These calculated values have been blurred a little, so none is exact.

Approximate hybrid DFT (HSE06) predicts the (1+/0) level relative to the valence band maximum for interstitial C next to interstitial H in 4H-SiC (P63mc) to be about 1.89 eV.
With the approximate DFT (r2SCAN) functional, the (1-/5-) level relative to the valence band maximum for a defect pair of substitutional fluorine on the oxygen site and antisite silicon on the hafnium sublattice in zircon-type hafnium orthosilicate (remark: F_O–Si_Hf(-5) can rearrange into a lower defect; some electrons of F_O–Si_Hf(-5) may be the host's own; F_O–Si_Hf(-5) may not be converged) works out to about 6.4 eV.
For reference, the approximate hybrid DFT (HSE06) acceptor ionization energy (0/1-) for Y on Ti's site in anatase TiO2 (I41/amd) is 1.10 eV.
For a defect pair of substitutional carbon on the boron site and antisite nitrogen on the boron sublattice in hexagonal boron nitride (remark: some electrons of C_B–N_B(-2) may be the host's own), the approximate hybrid DFT (HSE06) (1-/2-) level relative to the valence band maximum is 4.80 eV.
